Machine-learning estimates.

We ran ML-r²SCAN with HSE06 band edges on AlGaN2(0001) covered by ScH2 (remark: this method failed a lab check) and found that its Ec − EF at the interface is 1.1 eV.
We ran ML-r²SCAN with HSE06 band edges on ScCu2Ga on GaAs(110) (remark: this method failed a lab check) and found that its Ec − EF at the interface is 0.4 eV.
When GaN(000-1) covered by HfPd3 is calculated with ML-r²SCAN with HSE06 band edges (remark: this method failed a lab check), the Ec − EF at the interface is 1.1 eV.
When RhBi on Si(110) is calculated with ML-r²SCAN with HSE06 band edges (remark: this method failed a lab check), the Ec − EF at the interface is 0.6 eV.
We ran ML-r²SCAN with HSE06 band edges on ScZn on AlP(001) (remark: this method failed a lab check) and found that its Ec − EF at the interface is 0.3 eV.
We ran ML-r²SCAN with HSE06 band edges on 6H-SiC(000-1) covered by AuGa2 (remark: this method failed a lab check) and found that its Ec − EF at the interface is 2.1 eV.
When diamond(110) covered by Mo3Ge is calculated with ML-r²SCAN with HSE06 band edges (remark: this method failed a lab check), the Ec − EF at the interface is 4.3 eV.
We ran ML-r²SCAN with HSE06 band edges on Si(110) covered by Pd (remark: this method failed a lab check) and found that its Ec − EF at the interface is 0.6 eV.
When AlGaSb2(110) covered by Zr2Ag is calculated with ML-r²SCAN with HSE06 band edges (remark: this method failed a lab check), the Ec − EF at the interface is 0.3 eV.
We ran ML-r²SCAN with HSE06 band edges on Pt3Zn on AlGaSb2(110) (remark: this method failed a lab check) and found that its Ec − EF at the interface is 0.5 eV.
When α-FeSi2 on AlGaN2(000-1) is calculated with ML-r²SCAN with HSE06 band edges (remark: this method failed a lab check), the Ec − EF at the interface is 0.4 eV.
We ran ML-r²SCAN with HSE06 band edges on diamond(001) covered by ScNi2 (remark: this method failed a lab check) and found that its Ec − EF at the interface is 4.0 eV.